Output of a DFT surrogate for real and hypothetical materials.

ML-r²SCAN+rVV10 run on Ta(110) on IrO2(100) (rutile structure) (remark: this method failed a lab check) finished: work of adhesion W_ad (at most 2γ_metal) = 5 J m⁻²
ML-r²SCAN+rVV10 run on Tl(0001) on BaO(110) (rock salt structure) (remark: this method failed a lab check) finished: work of adhesion W_ad (at most 2γ_metal) = 0.8 J m⁻²